ML-r2SCAN+rVV10 shifted to the HSE06 gap gives rhombohedral KNa2AcBr3Cl3 [R3, no. 146] a birefringence Δn at 589 nm of 0.0137. ML-r2SCAN+rVV10 shifted to the HSE06 gap predicts that monoclinic KNaMoSe4 [P2_1/m, no. 11] has a birefringence Δn at 589 nm of 0.40. ML-r2SCAN+rVV10 shifted to the HSE06 gap predicts that C12H8AlILa2 [P-1] has a birefringence Δn at 589 nm of 0.178. ML-r2SCAN shifted to the HSE06 gap gives rhombohedral LaAuO [R-3m, no. 166] a birefringence Δn at 589 nm of 0.71. ML-r2SCAN shifted to the HSE06 gap gives triclinic K2Rb2SnRuO8 [P1, no. 1] a birefringence Δn at 589 nm of 0.46. ML-r2SCAN+rVV10 shifted to the HSE06 gap gives tetragonal Fr9Pa2Ag12Br6Cl25 [I4/mmm, no. 139] a birefringence Δn at 589 nm of 0.031. ML-r2SCAN+U shifted to the HSE06 gap gives Zn2MnP3O8 [C2/m] a birefringence Δn at 589 nm of 0.041. ML-r2SCAN shifted to the HSE06 gap predicts that monoclinic SrSc2GaCS3 [C2, no. 5] has a birefringence Δn at 589 nm of 0.46. ML-r2SCAN shifted to the HSE06 gap predicts that monoclinic FrLiF2 [C2/c, no. 15] has a birefringence Δn at 589 nm of 0.0076. ML-r2SCAN shifted to the HSE06 gap gives rhombohedral KBa3TaO6 [R-3c, no. 167] a birefringence Δn at 589 nm of 0.0213. ML-r2SCAN shifted to the HSE06 gap gives rhombohedral Mg2ScSbO6 [R-3, no. 148] a birefringence Δn at 589 nm of 0.0245. ML-r2SCAN shifted to the HSE06 gap predicts that orthorhombic MgZnCuF6 [Pnnm, no. 58] has a birefringence Δn at 589 nm of 0.037. ML-r2SCAN+rVV10 shifted to the HSE06 gap gives Cs10O3Br4 [I4/mmm] a birefringence Δn at 589 nm of 0.036. ML-r2SCAN shifted to the HSE06 gap gives orthorhombic ZnAl2SiN4 [Pmc2_1, no. 26] a birefringence Δn at 589 nm of 0.0214. ML-r2SCAN shifted to the HSE06 gap gives monoclinic Ba5N2Se2 [C2/m, no. 12] a birefringence Δn at 589 nm of 0.232. ML-r2SCAN+rVV10 shifted to the HSE06 gap gives orthorhombic K2PdSb2 [Cmcm, no. 63] a birefringence Δn at 589 nm of 1.22. ML-r2SCAN+U shifted to the HSE06 gap gives MgCuMn3O8 [C2/m] a birefringence Δn at 589 nm of 0.29. ML-r2SCAN+rVV10 shifted to the HSE06 gap predicts that NH3O3 [P21/c] has a birefringence Δn at 589 nm of 0.182. ML-r2SCAN shifted to the HSE06 gap predicts that monoclinic AgVF6 [C2/m, no. 12] has a birefringence Δn at 589 nm of 0.45. ML-r2SCAN shifted to the HSE06 gap predicts that Ba4ZnGe3PtO10 [P-3] has a birefringence Δn at 589 nm of 0.061. ML-r2SCAN shifted to the HSE06 gap gives monoclinic NpTaO5 [C2/c, no. 15] a birefringence Δn at 589 nm of 0.194. ML-r2SCAN shifted to the HSE06 gap gives rhombohedral Sn16PoS31 [R3m, no. 160] a birefringence Δn at 589 nm of 0.100. ML-r2SCAN shifted to the HSE06 gap gives hexagonal SrZr6O2F22 [P6_3mc, no. 186] a birefringence Δn at 589 nm of 0.0237. ML-r2SCAN+U shifted to the HSE06 gap predicts that rhombohedral Zn2NiF6 [R3, no. 146] has a birefringence Δn at 589 nm of 0.0081. ML-r2SCAN+rVV10 shifted to the HSE06 gap gives triclinic C10H16CdN2O4S4 [P-1, no. 2] a birefringence Δn at 589 nm of 0.203. ML-r2SCAN+rVV10 shifted to the HSE06 gap predicts that triclinic B13H10FN3O3 [P-1, no. 2] has a birefringence Δn at 589 nm of 0.186. ML-r2SCAN shifted to the HSE06 gap predicts that Ga2AlS4 [P-3m1] has a birefringence Δn at 589 nm of 0.068. ML-r2SCAN shifted to the HSE06 gap + spin-orbit coupling gives orthorhombic KBi(SO4)I2 [P2_12_12_1, no. 19] a birefringence Δn at 589 nm of 0.195. ML-r2SCAN shifted to the HSE06 gap + spin-orbit coupling predicts that trigonal Rb3PbMn2F9 [P-3m1, no. 164] has a birefringence Δn at 589 nm of 0.0033. ML-r2SCAN shifted to the HSE06 gap predicts that Ba2CuTeO6 [I4/mmm] has a birefringence Δn at 589 nm of 0.170. ML-r2SCAN+rVV10 shifted to the HSE06 gap predicts that monoclinic C3H12BN (trimethylamine borane) [P2_1/c, no. 14] has a birefringence Δn at 589 nm of 0.0154. ML-r2SCAN+rVV10 shifted to the HSE06 gap gives triclinic Ca3MgI3Br3Cl2 [P1, no. 1] a birefringence Δn at 589 nm of 0.042.